Calculated results with some random noise added

Compound; System; Theory; Remark; Binding energy (positive if they attract) (Sc_Hf(+1) + Sn_Hf(+1) → Sc_Hf–Sn_Hf(+2)) [eV]
m-HfO2; Sc(Hf)-Sn(Hf); approximate HSE06 hybrid DFT; the host may rearrange around Sc_Hf(+1); 0.03